compound, space group, functional, result
Zn₂MnO₄, Cmmm, ML-HSE06, optical dielectric constant 5.0
ZnLaFeTiO6, Pc, ML-r²SCAN+U and HSE06, optical dielectric constant 5.1
Sr₃MgSb₂O₉, P6₃/mmc, ML-HSE06, optical dielectric constant 3.4
Pb₁₆GeO₁₇, P2₁/m, ML-r2SCAN, electronic dielectric permittivity ε_el (r2SCAN meta-GGA) 6.0
BaZnCl₂F₂, Cmc2₁, "ML-HSE06, on the structure from r²SCAN", high-frequency dielectric constant (HSE06) 2.7
CaMg₅As₄, Ccce, ML-HSE06, optical dielectric constant 8
Li₂Ga₄HgSe₃S₃, Ibca, ML-HSEsol, optical dielectric constant 6.1
AgPdCrO₄, Imma, ML-r2SCAN, electronic dielectric permittivity ε_el (r2SCAN meta-GGA) 11
Zn2NBr, Pna21, ML-HSE06, optical dielectric constant 4.5
Fr₂Ba₂O₃, R3̄m, ML-r2SCAN, electronic dielectric permittivity ε_el (r2SCAN meta-GGA) 4.1
Li₂CdSiSe₂S₂, Fmm2, ML-r2SCAN, optical dielectric constant 4.9
Sr₅O₄Se, Cmmm, ML-r2SCAN, electronic dielectric permittivity ε_el (r2SCAN meta-GGA) 3.8
BaMn₂As₂, I4/mmm, ML-r²SCAN and HSE06, optical dielectric constant 10
C₅H₄FeN₂O₅, P2₁, ML-HSE06, optical dielectric constant 3.0
K4WO5, P-1, ML-r2SCAN, electronic dielectric permittivity ε_el (r2SCAN meta-GGA) 2.9
K6La4Ge5Pb5, P1, ML-r2SCAN, electronic dielectric permittivity ε_el (r2SCAN meta-GGA) 14